Estimated by a model fitted to DFT

monoclinic hafnium dioxide, vanadium interstitial defect next to a Sn-for-Hf substitution by ML-HSE06 hybrid DFT => E$_{bind}$ (energy cost of separating the pair) for ($\mathrm{Sn_{Hf}}$–$\mathrm{vanadium_{i}}$)$^{+2}$ formed from $\mathrm{Sn_{Hf}}^{0}$ + $\mathrm{vanadium_{i}}^{+2}$ 0.25 eV
sapphire (Al2O3), one Fe atom in an interstitial position as a nearest neighbour of an extra F atom between lattice sites by ML-predicted HSE06 (remark: shallow levels aren't counted) => +3/+2 thermodynamic level below the CBM 7.51 eV
4H-SiC (space group P63mc), Ge on Si's site next to Pd on C's site by surrogate HSE06 => complex binding energy, Ge_Si(0) + Pd_C(+2) → Ge_Si–Pd_C(+2) 0.19 eV